Values estimated by a neural network (not first-principles results).

formula; symmetry; system; method; median v_g (heat carriers) [km/s]
FeSi₂B₁₂; No. 62; 300 K; ML-DFT (r2SCAN); 6.39
Cs2Li4O3; I4/mmm; at 300 K; ML-DFT (r2SCAN); 2.46
Rb₂Ge(IO₃)₆; No. 58; 300 K; ML-DFT (r2SCAN); 1.81
LaSbS₃; No. 11; 300 K; ML-r2SCAN+rVV10; 2.13